At the ML-r2SCAN+U level, Ni2Cu6Zn2LiO13 (I4mm) shows an unscreened plasma frequency of 1.17 eV.